Approximate values from a learned model:

compound	space group	theory	plasma frequency [eV]
Sc2Al2CoRuPt8	No. 99	ML-r2SCAN	3.80